formula & space group & case & method & remark & result \\
\hline
Ga₆Fe₅P₆O₃₀ & P-4m2 & - & ML-r2SCAN+U & - & mean electron mass 1.7 m_e \\
Mg₂PdSi & P6₃/mmc & - & ML-r²SCAN & without LO-TO splitting & top optical phonon 338 cm-1 \\
Ru₂FeSiO₆ & Pmc2₁ & calculated at 300 K & ML-r2SCAN+U & - & isotopically pure lattice thermal conductivity 9 W/(m K) \\
TeSe₂(21-30) surface & P-3m1 & - & ML-r2SCAN+rVV10 & - & ionization energy 5.3 eV \\
Mn & P4₁32 & isolated La solute atom & ML-r²SCAN & - & heat of solution from its element 1.9 eV \\
Gd₄Mg₃HgTe₄O₅ & P-1 & - & ML-HSE & - & electronic permittivity 6.8 \\
RuAl/c-BN (110) & - & - & ML-r²SCAN & - & interface energy 3.8 J/m² \\
C₃H₇ClN₆ & C2/m & O incorporated on the Cl sublattice (OCl) & an ML model of the study of a defect (r2SCAN+rVV10, against HSE06's band edges) & further charges may be stable & defect's formation energy in mid-gap, under the growth that favours it 1.2 eV \\
CoWF6 & R-3 & (01-12) surface, from the bulk band edges & ML-r2SCAN+U & - & ionization energy 6.9 eV \\
amorphous Y68La22Pb10 oxide & - & - & ML-r2SCAN+rVV10 & a learned potential made the glass & Young's modulus 90 GPa \\
Zr₃SeSb & P-3m1 & - & ML-r2SCAN+rVV10 & - & bulk modulus 114 GPa \\
Li₃NbS₄ & Pm & - & ML-HSE & - & estimated band gap 2.1 eV \\